Estimates, from a fitted model

For each compound: ML-estimated T_m [kelvin]; ML-estimated Debye temperature [K]; ML-estimated thermal conductivity [W/m·K]; ML-estimated enthalpy of formation [eV/atom]; ML-estimated volume per atom [Å³]
Ru2N (P63/mmc): 1700, 427, 22.9, 0.14, 11.04
LuSi3: 1400, 405, 24.0, -0.38, 16.70
SrPt3: 2000, 231, 27.8, -0.58, 18.52